Machine-learning estimates, not calculations

{"compound": "P63/mmc Tc(10-11) on Fm-3m Ag(110)", "method": "ML-r2SCAN+rVV10", "ideal work of separation [J m⁻²]": 2.97}
{"compound": "polar orthorhombic ZrO2 (110) grown on cubic Mg2Ge (110)", "method": "ML-r2SCAN+rVV10", "ideal work of separation [J m⁻²]": 1.69}